All values below are estimates from a machine-learned model of what the named method would give, not calculations or measurements. Some random noise has been added.

In ML-r2SCAN, the relaxed separation energy per unit area associated with the Bi(0001)/rhombohedral oxyfluoride-type YOF(0001) stack with 10.7 Al atoms per square nanometre between the layers (remark: not checked against measurements) is 0.30 J/m².
Method: ML-HSE06; property: pair binding strength (energy by which the neutral pair lies below its separate neutral constituents); structure: the Sc_i defect immediately neighbouring substitutional H on the O site in SiO2; value: 1.98 eV.
Q: What is the ML-r2SCAN+rVV10 relaxed adhesion energy (work per area to split the interface, minimized over which surface keeps the impurity) for VSi-ended V3Si(001) (A15 structure) coated with Cr(110), with P at 2/3 monolayer coverage at the boundary (remark: this method has passed no lab check, and failed one on pairs that react)? A: 3.5 J/m2.
For the work of separation (relaxed, with the impurity staying on whichever surface gives the lower energy) of a film of Cu(111) on Ti-ended Mn5Si3-type Ti5Si3(10-11) with N at a dose of 5.7e14 cm^-2 at the interface (remark: not checked against measurements), ML-r2SCAN yields 1.57 J/m².
Turning to Be at a site normally held by Si in the interfacial region of Pt/Si(001) (remark: an idealized interface), the ML-r2SCAN minimum segregation energy (interface minus semiconductor interior, at the most favourable site) amounts to about -2.1 eV.
Property: pair binding energy (neutral charge states, negative if unbound); system: a defect pair in monolayer MoTe2 with the Nb_Te substitutional defect next to one Ge atom in place of a host Te atom; ML-HSE06 value: 0.7 eV.
